ML-r2SCAN with HSE06 band edges gives an O interstitial (Oᵢ) in BeTiO₃ (beryllium titanate) (space group R3c, no. 161) (in the growth that favours it most) (remark: further charges may be stable) a formation energy with Fermi level at valence band top (charge +1) of 2.09 eV. ML-r2SCAN with HSE06 band edges gives a Li substitutional on Sr (LiSr) in calcium ferrite-type strontium indate (in the growth that favours it most) (remark: further charges may be stable) a formation energy with Fermi level at valence band top (charge +1) of 1.58 eV.